Estimates, from a fitted model

Each compound, then its ML-estimated bulk modulus [GPa]
InLiMn$_{3}$S$_{8}$ = 55
CsPrSe$_{2}$ = 36
Eu2CdSb2 = 41